Fm-3m LiF(100) on P21/m TiS3(001) was studied in ML-r2SCAN+rVV10 (remark: this method failed a lab check), where its interface separation energy equals 0.27 J m-2.

I41/amd NbBO4(110) on I4/mcm Cr5B3(112), fit 3 was studied in ML-r2SCAN+rVV10 (remark: this method failed a lab check), where its interface separation energy equals 2.75 J m-2.

Within ML-r2SCAN+rVV10, a V₂O₅(001)/SrZn₂P₂(0001) stack (remark: this method failed a lab check) is found to have an interface separation energy of 0.65 J m-2.

I4/mmm MoSi2(110) on Pnma Sr3SiO(010) was studied in ML-r2SCAN+rVV10 (remark: this method failed a lab check), where its interface separation energy equals 1.37 J m-2.